Values estimated by a neural network for materials that may not exist:

compound	symmetry	method	formation energy [eV per atom]
trigonal Sc6TiTa2C6N3	P-31m, no. 162	ML-r2SCAN	-1.22